Estimates, from a fitted model

Columns: ML-estimated band gap [electronvolts]; ML-estimated Vickers hardness H_V [HV]; ML-estimated Debye temperature Θ_D [K]
BaLi2S4Si = 4.22, 290, 310
Rb2NaInBr6 (rubidium sodium indium bromide) = 3.38, 66, 150
La0.92Ce0.08P3O9 = 7.77, 600, 410
Rb2AgPS10 = 2.34, 130, 190
Cs0.8K0.2InTe3Mn = 1.51, 120, 140
ZnBr0.6Cl1.4 [I41/acd] = 5.54, 73, 170
Pr1.6Gd0.4O3 = 4.49, 702, 370
Rb2NaMnInCl8 = 3.69, 77, 190
Mo0.34W0.66S2 = 2.04, 661, 270
Tl0.15Ag1.84Te (thallium silver telluride) [P2_1/c] = 0.35, 59, 140
HoLiS2 = 3.50, 260, 310
CaSc2Se4 (calcium scandium selenide) = 1.84, 300, 280
C12H16CaSe8 = 2.08, 140, 200
LiYbCu3Te4 (lithium ytterbium copper telluride) = 0.70, 200, 180
AgSb(TeSe3)2 = 1.07, 110, 160
Sm0.7Dy1.3Se3 (samarium dysprosium selenide) = 1.49, 270, 230